Estimates, from a fitted model

For each compound: ML-estimated direct gap E_g^d [eV]; ML-estimated bulk modulus [gigapascals]
K$_{0.02}$Cs$_{0.98}$CeS$_{2}$: 2.4 38.6
KCl$_{0.94}$Br$_{0.06}$: 7.8 17.9
Sr$_{3}$Ag$_{2}$Sn$_{2}$Se$_{8}$: 1.8 42.3
Hg(CAs)$_{2}$: 2.8 22.4
CuMoS$_{2}$O$_{8}$: 2.2 33.4
Ba2EuGaSbP2: 0.9 39.9
GeTe$_{2}$Se$_{6}$: 1.2 22.8
Pr2Sn3S7: 1.4 52